Calculated results with some random noise added

[approximate DFT-HSE06] monoclinic HfO2 (P21/c), Ti on Hf's site next to interstitial F (remark: Ti_Hf–F_i can rearrange into a lower defect; F_i can rearrange into a lower defect): association energy for E_F = E_v + E_g/2 (positive = bound) = 0.22 eV
[approximate DFT-HSE06] theta-Al2O3, nearest-neighbor N(O)–Si(Al) pair: association energy for n-type limit, E_F = E_c (positive = bound) = 0.42 eV
[approximate DFT-HSE06] 4H-SiC (P63mc), As on Si's site next to N on C's site: association energy for neutral defects (positive = bound) = 1.41 eV